Formula; Space group; System; Method; Remark; IP [eV]
Li₂Sc₂ZrSe₆; C2/m, #12; (101̄) slab, from the bulk band edges; ML-DFT-r2SCAN; -; 5.52
Al₂SiO₅; P1̄, #2; (100) slab, from the bulk band edges; ML-DFT-r2SCAN; -; 8.47
Cu(Rb2)F3; P2/m; (10-2) surface, from the bulk band edges; ML-DFT-HSE06; -; 4.35
Ti₂P₄S₁₃; P1̄, #2; (101̄) slab, from the bulk band edges; ML-r2SCAN+rVV10; -; 6.13
K₃SmGa₃B₁₂S₁₂I; P6₃22, #182; (101̄2) slab, from the bulk band edges; ML-r2SCAN+rVV10; 4f levels left out; 5.59
MgY₂Se₄; Pnma, #62; (001) slab, from the bulk band edges; ML-DFT-HSE06; -; 6.52
CoAl₅Te₃O₁₈; C2/m, #12; (311̄) slab, from the bulk band edges; ML-DFT-r2SCAN; -; 7.81
Na2GeTe3; Cc; (110) surface, from the bulk band edges; ML-r2SCAN+rVV10; -; 5.02
YTaO₂(SeO₃)₂; Aem2, #39; (100) slab, from the bulk band edges; ML-DFT-HSE06; -; 7.50
FePb2S4; C2/c; (001) surface, from the bulk band edges; ML-DFT-r2SCAN; -; 5.00
Ca9Ge4O; I4/m; (110) surface, from the bulk band edges; ML-DFT-r2SCAN; -; 2.49
Ga₂GeTe; I4̄2d, #122; (110) slab, from the bulk band edges; ML-r2SCAN+rVV10; -; 4.82
Sr₃MgSn₂; Ibam, #72; (011) slab, from the bulk band edges; ML-DFT-HSE06; -; 3.29
Ba₄In₄SnSe₁₂; P4̄2₁c, #114; (100) slab, from the bulk band edges; ML-DFT-HSE06; -; 5.81
CaHf₂O₂N₂; R3̄m, #166; (101̄7) slab, from the bulk band edges; ML-DFT-HSE06; -; 5.08
BaIn₂Te₄; I422, #97; (001) slab, from the bulk band edges; ML-r2SCAN+rVV10; -; 4.27
C6H5N2NaO6; C2; (26-1) surface, from the bulk band edges; ML-DFT-HSE06; -; 6.92
RbLiO; P4/nmm, #129; (001) slab, from the bulk band edges; ML-r2SCAN+U; -; 1.86
TlNdP₄O₁₂; P2₁/c, #14; (101̄) slab, from the bulk band edges; ML-DFT-r2SCAN; 4f levels left out; 7.75
BaY₂WSe₄O₁₅; P2₁, #4; (001) slab, from the bulk band edges; ML-r2SCAN+U; -; 7.08
melilite Sr₂CoSi₂O₇; -; (100) slab, from the bulk band edges; ML-DFT-HSE06; -; 6.46
TlInP₂Se₆; P1̄, #2; (112) slab, from the bulk band edges; ML-DFT-HSE06; -; 6.12
Ba₂SiS₂Se₂; P2₁/m, #11; (101̄) slab, from the bulk band edges; ML-DFT-HSE06; -; 4.79
Ba₉Y₂Si₆O₂₄; R3̄, #148; (101̄4) slab, from the bulk band edges; ML-DFT-HSE06; -; 5.65
YSe₂ (yttrium diselenide); C2/m, #12; (510) slab, from the bulk band edges; ML-DFT-HSE06; -; 5.65
SrPb4Se5; R-3m; (01-18) surface, from the bulk band edges; ML-DFT-HSE06; -; 4.49
perovskite HgMnO₃; -; (011̄2) slab, from the bulk band edges; ML-DFT-r2SCAN; -; 6.18
Sr3MgGe2; Ibam; (121) surface, from the bulk band edges; ML-DFT-HSE06; -; 2.49
SrAu₂O₄; I4₁/a, #88; (110) slab, from the bulk band edges; ML-DFT-HSE06; -; 6.83
C₄H₁₀O₆Zn (zinc acetate dihydrate); P1, #1; (111) slab, from the bulk band edges; ML-DFT-HSE06; -; 7.54
RaBa(O2)2; Pnma; (101) surface, from the bulk band edges; ML-DFT-r2SCAN; -; 3.56
GeMo₃Pd₂Se₁₅; P222₁, #17; (110) slab, from the bulk band edges; ML-DFT-HSE06; -; 5.68